Values estimated by a neural network (not simulated directly):

Al2RhAu2S4O19 in P2_1/c, (100) slab, from the bulk band edges / ML-r²SCAN / ionization potential 7.5 eV
Cs2AgBi in Cmcm, (041) slab, from the bulk band edges / ML-r2SCAN+rVV10 / ionization potential 2.3 eV
BaMn3Sn5Rh2F13 in I4/mcm, (110) surface, from the bulk band edges / ML-r2SCAN+rVV10 / ionization potential 4.2 eV
Ag2HgGeS4 in Pc, (010) slab, from the bulk band edges / ML-r²SCAN / ionization potential 6.0 eV
Rb2TaNbB4O12 in P2_12_12_1, (100) slab, from the bulk band edges / ML-r²SCAN / ionization potential 6.9 eV
Be3TlCu7O7 in I4/mmm, (101) surface, from the bulk band edges / ML-HSE06 / ionization potential 5.4 eV
C5H6O7U in P2_1, (001) slab, from the bulk band edges / ML-HSE06 / ionization potential 8.1 eV
PrMoO4Br in P-1, (30-2) slab, from the bulk band edges / ML-HSE06 (remark: 4f levels left out) / ionization potential 7.7 eV
Sr3TiIn31BiP33 in P6_3, (0001) slab, from the bulk band edges / ML-HSE06 / ionization potential 4.5 eV
CaMnSbO7 in P-3, (0001) surface, from the bulk band edges / ML-r²SCAN / ionization potential 8.2 eV
Ba2CeO4 in Pbam, (110) slab, from the bulk band edges / ML-r²SCAN / ionization potential 3.4 eV
MgSe2 in Pnnm, (101) surface, from the bulk band edges / ML-r²SCAN / ionization potential 5.6 eV
RbNaLi4La2As4 in P-3, (10-12) slab, from the bulk band edges / ML-r²SCAN / ionization potential 3.5 eV
Ba3MgTa2O9 (barium magnesium tantalate) in P-3m1, (0001) slab, from the bulk band edges / ML-r²SCAN / ionization potential 4.0 eV
CaSrZnAs2 in Cmc2_1, (100) slab, from the bulk band edges / ML-r2SCAN+rVV10 / ionization potential 3.9 eV
La2CuSe4 in P2_1/c, (001) slab, from the bulk band edges / ML-HSE06 / ionization potential 5.1 eV